{"compound": "ZnGeF4", "space_group": "C2", "method": "ML-r2SCAN and r2SCAN+rVV10", "static permittivity": 8.5}
{"compound": "Mg2In2S5", "space_group": "P-3m1", "method": "ML-r2SCAN and r2SCAN+rVV10", "static permittivity": 10.5}